Surrogate-model predictions

According to surrogate HSE06, Ta on Hf's site next to interstitial Co in HfO2 [Pca21] (remark: shallow levels aren't counted) has a transition level above valence band (0/-1) of 4.87 eV. At the ML-predicted HSE06 level, hydrogen at an interstitial site complexed with vanadium at an interstitial site in 4H-SiC [P6₃mc, no. 186] shows a binding energy (positive if they attract) (H_i(-1) + vanadium_i(+1) → H_i–vanadium_i(0)) of 1.69 eV.